## InGaAs (93.75% In)–InGaAs (75% In) heterointerface, coherently strained to (001)-oriented In0.5Al0.5As
ML-HSE06 + SOC results
remark: this method failed a lab check
conduction-band offset (second layer minus the first layer): 0.0 eV

## amorphous Si22In20Te58
ML-r²SCAN+rVV10 results
remark: a learned potential made the glass
material density: 4.9 g cm⁻³

## film of Mo(110) on AlPO4(10−12) (berlinite type)
ML-r²SCAN+rVV10 results
remark: this method failed a lab check
ideal work of separation (W_sep): 1.3 J/m²

## Pt20ZrLa3Ca3Sr (space group P4/nmm)
ML-r²SCAN results
formation enthalpy: -1.0 eV per atom

## Y2GeO5 (space group C2/c), neutral germanium monovacancy, Ge-rich
ML-r²SCAN results
E_f: 9.6 eV

## Ca2Te3O8 (space group C2/c)
ML-r²SCAN results
high-frequency dielectric constant: 3.6

## Sn3Ge4Si (space group I-42m), temperature: 300
ML-r²SCAN+rVV10 results
isotopically pure average lattice thermal conductivity at 300 K (r2SCAN, BTE): 27 W/mK

## Li4BaCl6 (lithium barium chloride) (space group Cmcm)
ML-r²SCAN+rVV10 results
remark: without LO-TO splitting
highest optical phonon frequency at Γ: 373 cm⁻¹